Estimates, from a fitted model

For each compound: ML-estimated highest zone-center phonon frequency [wavenumbers]; ML-estimated Debye temperature [K]; ML-estimated atomic volume [Å³ per atom]; ML-estimated formation enthalpy [eV/at.]; ML-estimated thermal conductivity κ [W/(m K)]
STe2Bi0.9Sb1.1 = 204 180 30 -0.19 0.76
CsCdCO3I = 1505 170 23 -1.6 0.9
La3MnInS7 = 374 260 23 -1.9 1.2
CdSbW (F-43m, cubic) = 231 220 21 0.14 5.6
Ge0.9SeSi0.1 = 363 210 24 -0.29 1.2
KZn0.04Ag0.96C2 = 1970 220 24 0.29 3.8
Mn9Nb4O20 = 774 460 11.5 -2.4 3.1
Ba3InP3 = 278 220 31 -1.1 1.1
Ti2H2O3 = 1545 630 8.7 -2.1 3.4
Tl2CoCl4 = 283 140 28 -1.1 0.62
Zr2MnCoO6 = 696 500 11.6 -2.9 3.0
Ba2LiIO6 (Fm-3m) = 706 370 13.7 -2.1 2.3
Sb1.22Bi0.225Sc0.525S3.04 = 358 240 23 -0.76 0.9
Na2Au0.5Ag0.5As = 249 210 23 -0.43 1.1
AuON = 1443 160 16.0 0.25 2.7
CsRb2FeBr2F16 = 625 180 17.2 -1.8 0.9
IrTaO4 = 834 420 11.2 -2.1 11
ZrAuSb2 = 183 220 22 -0.55 14
Ti0.65Ge0.35O2 = 853 730 10.4 -2.8 5.9
CaIn6 (Pm-3m, cubic) = 157 160 26 -0.24 36
RhO = 457 390 10.9 -0.70 34
La0.51Ca2.49Te4 = 206 200 32 -1.6 1.3
In0.8807Al0.0464Te = 213 160 32 -0.40 0.77
EuTaO4 = 797 400 12.6 -3.4 4.5